# Neural-network predictions (not simulated directly)

* trigonal Mn₂PtS₆ in P-31m: ML-r2SCAN+rVV10 estimated VBM–CBM gap 0.59 eV
* amorphous Si73Mg27 oxide: ML-r²SCAN (remark: a learned potential made the glass) estimated E_g including tail states 4.43 eV
* Mg3B4O in R-3m: ML-r²SCAN ρ(300 K) 16.9 uOhm cm
* InP(110)/Ag₂SO₄(011) heterojunction: ML-r2SCAN+rVV10 with HSE06 band edges barrier height for holes going from InP to Ag₂SO₄ 1.57 eV
* orthorhombic Cu₃VSe₂S₂ in Cmm2, point defect Va_Cu: ML-r2SCAN+rVV10 with HSE06 band edges (remark: further charges may be stable) (0/−) level relative to the valence band maximum 0.09 eV
* YScO₃(110) covered by Bi₃Se₄(0001): ML-r2SCAN+rVV10 with HSE06 band edges (remark: this method failed a lab check) electron injection barrier 4.28 eV
* SrHfO₃(001) on top of SiSe₂(110), coincidence cell 2: ML-r2SCAN+rVV10 (remark: this method failed a lab check) interface separation energy 0.33 J m⁻²
* Bi3Y2SbO10 in P21: ML-r2SCAN+U+rVV10 estimated VBM–CBM gap 3.10 eV
* trigonal Al₂GeS₄ in P-3m1: ML-r²SCAN modulus of rigidity (G) 17.0 GPa
* triclinic La₃Al₆Ag₈Pt₁₂ in P1: ML-r²SCAN estimated VBM–CBM gap 0.00 eV
* VNi₃/GaN(000-1): ML-r2SCAN with HSE06 band edges (remark: this method failed a lab check) electron injection barrier 1.00 eV
* cubic NiSe₃ in Im-3: ML-r2SCAN+rVV10 bulk elastic modulus 68 GPa
* CoAl(110) on top of AlPO₄(10−12) (berlinite structure): ML-r2SCAN+rVV10 with HSE06 band edges electron injection barrier 2.89 eV
* SrGa3P2Se2 in P-4m2, Sr and Ga on each other's sites, charge: 0: ML-r²SCAN close anti-site pair energy 2.27 eV
* Cs2SrTe2 in Ibam, (010) surface: ML-r²SCAN VBM depth below vacuum 3.96 eV
* non-crystalline (SiO₂)₀.₇₅₈(La₂O₃)₀.₁₄₉(Al₂O₃)₀.₀₉₃: ML-r²SCAN (remark: a learned potential made the glass) form. energy -3.16 eV per atom